Output of a DFT surrogate (not simulated directly)

monoclinic TaV<sub>3</sub>Cu<sub>8</sub>O<sub>18</sub> (C2/c)
functional: ML-r2SCAN
effective mass of a hole (m*<sub>h</sub>): 11 m_0

BaSnO<sub>3</sub>/BaSn<sub>0.5</sub>Ge<sub>0.5</sub>O<sub>3</sub> heterostructure on a (001) LaScO<sub>3</sub> substrate
functional: an ML model of a dielectric-dependent hybrid + spin-orbit coupling
remark: this method failed a lab check
conduction band step from BaSnO<sub>3</sub> to BaSn<sub>0.5</sub>Ge<sub>0.5</sub>O<sub>3</sub>: -1.1 eV

GaSi/HfO<sub>2</sub> gate stack
functional: ML-r2SCAN
remark: a learned potential made the glass
rigid work of separation: 1.5 J m⁻²

LaY4Ir5RuRh4 (P63/mmc)
functional: ML-r2SCAN
plasma frequency ω<sub>p</sub>: 2.9 eV

monoclinic Cu<sub>2</sub>MgSiTeSe<sub>3</sub> (Cm), substitutional phosphorus on the selenium site
functional: ML-r2SCAN with HSE06 band edges
remark: further charges may be stable
charge-state transition level (0/-) referenced to the VBM: 0.4 eV

hexagonal Gd<sub>3</sub>Pd<sub>2</sub>Tl<sub>3</sub> (P-62m)
functional: ML-r2SCAN
compression modulus: 74 GPa

ZrGe2O6 (C2/c), Cl on O's site, in the growth that favours it most
functional: ML-r2SCAN with HSE06 band edges
remark: further charges may be stable
formation energy ΔE<sub>f</sub> with the Fermi level at the center of the bandgap: 0.6 eV

hexagonal Y<sub>3</sub>Pd<sub>2</sub>AuIn<sub>3</sub> (P-62m)
functional: ML-r2SCAN
G-modulus: 40 GPa